{"compound": "ordered CsTl2I1.75Br1.25", "space_group": "P-1", "method": "ML-r²SCAN+rVV10", "elastic constant (C12) [GPa]": 9}
{"compound": "Y-Au-Ru compound Y2Au3Ru", "space_group": "Immm", "method": "ML-DFT (r2SCAN)", "elastic constant (C12) [GPa]": 96}